Estimates for ideal, clean interfaces

CuPN2(110) [I-42d]/YOF(0001) [R-3m]
functional: ML-predicted r²SCAN+rVV10
work of separation per unit area: 0.6 J m⁻²

Pd-terminated PdCoO2(0001)/Cd(0001) interface
functional: ML-predicted r²SCAN+rVV10
remark: this method has passed no lab check, and failed one on pairs that react
interface separation energy: 3.1 J m⁻²

Co(0001) [P6_3/mmc]/TaNi2(112) [I4/mmm]
functional: ML-predicted r²SCAN+rVV10
work of separation per unit area: 4.2 J m⁻²

P4/mmm K2PdCl4(001) on Pnma BaBr2(100)
functional: ML-predicted r²SCAN+rVV10
work of separation per unit area: 0.2 J m⁻²

ScSb(100) [Fm-3m]/YRh2(100) [Fd-3m]
functional: ML-predicted r²SCAN+rVV10
work of separation per unit area: 2.2 J m⁻²

Na3AgO2(001) [Ibam]/CaTiO3(010) [Pnma]
functional: ML-predicted r²SCAN+rVV10
work of separation per unit area: 1.6 J m⁻²

BaMoO4(112) [I4_1/a]/CdCN2(11-20) [R-3m]
functional: ML-predicted r²SCAN+rVV10
work of separation per unit area: 0.7 J m⁻²

Cmcm InVO4(010) on I-42d SiO2(110)
functional: ML-predicted r²SCAN+rVV10
work of separation per unit area: 2 J m⁻²

ScRh3(111) [Pm-3m]/TiTe2(0001) [P-3m1]
functional: ML-predicted r²SCAN+rVV10
work of separation per unit area: 1.9 J m⁻²

Al(111) [Fm-3m]/SiSe2(110) [Ibam]
functional: ML-predicted r²SCAN+rVV10
remark: this method failed a lab check: work of separation
work of separation per unit area: 0.3 J m⁻²

Nb3Ge(100) [Pm-3n]/Ni3B(011) [Pnma]
functional: ML-predicted r²SCAN+rVV10
work of separation per unit area: 4.9 J m⁻²

Pm-3m TiIr3(110) on I41/a BaMoO4(001)
functional: ML-predicted r²SCAN+rVV10
remark: this method failed a lab check: work of separation
work of separation per unit area: 1.2 J m⁻²

Ti2C(100) [Fd-3m]/Si(100) [Fd-3m]
functional: ML-predicted r²SCAN+rVV10
remark: this method failed a lab check: work of separation
work of separation per unit area: 2.6 J m⁻²

HfH2(101) [I4/mmm]/La(0001) [P6_3/mmc]
functional: ML-predicted r²SCAN+rVV10
work of separation per unit area: 1.9 J m⁻²

TlAgTe(001) [Pnma]/MgPdF6(0001) [R-3]
functional: ML-predicted r²SCAN+rVV10
work of separation per unit area: 1.1 J m⁻²

InP(100) [F-43m]/KNbO3(100) [Amm2]
functional: ML-predicted r²SCAN+rVV10
work of separation per unit area: 0.7 J m⁻²

Ca3BiN(100) [Pm-3m]/YF3(010) [Pnma]
functional: ML-predicted r²SCAN+rVV10
work of separation per unit area: 0.6 J m⁻²

IrO2(110)/In(101) interface
functional: ML-predicted r²SCAN+rVV10
remark: this method has passed no lab check, and failed one on pairs that react
interface separation energy: 2.3 J m⁻²

YGe3(010) [Cmcm]/Sr2TiO4(001) [I4/mmm]
functional: ML-predicted r²SCAN+rVV10
remark: this method failed a lab check: work of separation
work of separation per unit area: 2.2 J m⁻²

Ta(111) [Im-3m]/LaS(100) [Fm-3m]
functional: ML-predicted r²SCAN+rVV10
work of separation per unit area: 2.3 J m⁻²

B-terminated VB2(0001)/Ce(001) interface
functional: ML-predicted r²SCAN+rVV10
remark: this method has passed no lab check, and failed one on pairs that react
interface separation energy: 4.4 J m⁻²

PdGe(011) [Pnma]/TaON(11-1) [P2_1/c]
functional: ML-predicted r²SCAN+rVV10
remark: this method failed a lab check: work of separation
work of separation per unit area: 1.1 J m⁻²

ScNiBi(110) [F-43m]/Cu3TaS4(110) [P-43m]
functional: ML-predicted r²SCAN+rVV10
work of separation per unit area: 1.2 J m⁻²

Cr5B3(001) [I4/mcm]/CaSnO3(10-14) [R-3]
functional: ML-predicted r²SCAN+rVV10
remark: this method failed a lab check: work of separation
work of separation per unit area: 2.7 J m⁻²

P63/mmc MoSe2(0001) on I41/amd CaCrO4(101)
functional: ML-predicted r²SCAN+rVV10
work of separation per unit area: 0.3 J m⁻²

GaAs(110) [F-43m]/CdF2(110) [Fm-3m]
functional: ML-predicted r²SCAN+rVV10
work of separation per unit area: 1.2 J m⁻²

Co2MnSi(110) [Fm-3m]/CaHBr(001) [P4/nmm]
functional: ML-predicted r²SCAN+rVV10
remark: this method failed a lab check: work of separation
work of separation per unit area: 0.3 J m⁻²

TiN(001) on IrO2(110) (rutile structure)
functional: ML-predicted r²SCAN+rVV10
remark: this method has passed no lab check, and failed one on pairs that react
interface separation energy: 3.1 J m⁻²

Ta(100) [Im-3m]/MgSiN2(100) [Pna2_1]
functional: ML-predicted r²SCAN+rVV10
remark: this method failed a lab check: work of separation
work of separation per unit area: 2.7 J m⁻²

KNdTe2(10-11) [R-3m]/Mg3Sb2(01-11) [P-3m1]
functional: ML-predicted r²SCAN+rVV10
work of separation per unit area: 0.7 J m⁻²

TaB(010) [Cmcm]/LiO(10-10) [P6_3/mmc]
functional: ML-predicted r²SCAN+rVV10
remark: this method failed a lab check: work of separation
work of separation per unit area: 5.6 J m⁻²

Fm-3m Al(110) on Pnma SnS(100)
functional: ML-predicted r²SCAN+rVV10
remark: this method failed a lab check: work of separation
work of separation per unit area: 0.7 J m⁻²